1. Gd3Tb13O24 (space group C2): ML-r²SCAN and HSE06 highest longitudinal piezoelectric charge constant d 0.2 pC/N
2. Ti₆VRh₅ (space group Cmmm, no. 65): ML-r²SCAN second-order elastic constant C11 281 GPa
3. Mo3(P2O7)2 (space group P-1): ML-r²SCAN largest atomic magnetic moment 1.96 Bohr magnetons
4. ZnGa₁₂O₁₉ (space group P6₃mc, no. 186): ML-r²SCAN phonon contribution to the Helmholtz free energy (T = 298 K) 50 meV per atom